crystal & symmetry & system & method & remark & transition level below conduction band (0/-1) [eV] \\
\hline
InAl₄Sb₅ & Imm2 & carbon atom occupying an antimony lattice site & ML-r²SCAN+rVV10 with HSE06 band edges & further charges may be stable & 1.60 \\
SrAgF₄ & I4₁/a & strontium vacancy & ML-HSE06 hybrid DFT & further charges may be stable & 2.56 \\
Bi2ZnZrO6 & R3 & N on O's site & ML-DD-RSH-CAM & further charges may be stable & 3.05 \\
Cu2ZnGeS4 & Pmn21 & As on Ge's site & ML-r²SCAN with HSE06 band edges & further charges may be stable & 0.55 \\
Y₂Si₂O₇ & P2₁/c & magnesium atom occupying an yttrium lattice site & ML-r²SCAN with HSE06 band edges & further charges may be stable & 5.47 \\
Ag₂SnS₂Se & Cmc2₁ & aluminum atom occupying a tin lattice site & ML-r²SCAN+rVV10 with HSE06 band edges & further charges may be stable & 0.96 \\
AgCuCdSiTe4 & I-4 & K on Cd's site & ML-HSE06 hybrid DFT & further charges may be stable & 1.09 \\
Cu3VSe2S2 & Cmm2 & V vacancy & ML-HSE06 hybrid DFT & further charges may be stable & 0.94 \\
Ca₂(Se₂O₅)(SeO₃) & P-1 & fluorine atom occupying an oxygen lattice site & ML-r²SCAN with HSE06 band edges & further charges may be stable & 2.08 \\
Sr₃SiO₅ & P4/ncc & silicon self-interstitial & ML-HSE06 hybrid DFT & further charges may be stable & 1.31 \\
ZnSnO₃ & R3c & chlorine atom occupying an oxygen lattice site & ML-HSE06 hybrid DFT & further charges may be stable & 0.01 \\
InAlP2 & I-42d & Ge on P's site & ML-r²SCAN with HSE06 band edges & further charges may be stable & 1.58 \\
ScOF & Pmmn & nickel atom occupying a scandium lattice site & ML-HSE06 hybrid DFT & further charges may be stable & 4.98 \\
Ba₂Sr(BO₃)₂ & C2/m & nitrogen atom occupying an oxygen lattice site & ML-HSE06 hybrid DFT & further charges may be stable & 2.80 \\
GeSe & Pnma & F on Se's site & ML-r²SCAN+rVV10 with HSE06 band edges & further charges may be stable & 0.32 \\
YMo₂AsO₉ & C2/c & oxygen vacancy & ML-r²SCAN with HSE06 band edges & further charges may be stable & 0.48 \\
AlSb & P63mc & Sn on Sb's site & ML-r²SCAN+rVV10 with HSE06 band edges & further charges may be stable & 1.54 \\
CH₆N₆O & P2₁/c & hydrogen vacancy & ML-r²SCAN with HSE06 band edges & further charges may be stable & 3.10 \\
In2SbP & I-42d & Sn on In's site & ML-r²SCAN+rVV10 with HSE06 band edges & further charges may be stable & 0.01 \\
HfTiO₄ & P2/c & niobium atom occupying a hafnium lattice site & ML-r²SCAN with HSE06 band edges & further charges may be stable & 0.81 \\
Al₄C₂SeTe & I-4 & titanium atom occupying an aluminum lattice site & ML-DD-RSH-CAM & further charges may be stable & 0.01 \\
Cu₂ZnSiTe₂S₂ & C2 & carbon atom occupying a tellurium lattice site & ML-DD-RSH-CAM & further charges may be stable & 1.69 \\
ZnCdTe₂ & Pmc2₁ & copper atom occupying a zinc lattice site & ML-HSE06 hybrid DFT & further charges may be stable & 1.54 \\
Mn8Ga8Se4S9O3 & C2/m & Se vacancy & ML-DD-RSH-CAM & further charges may be stable & 0.71 \\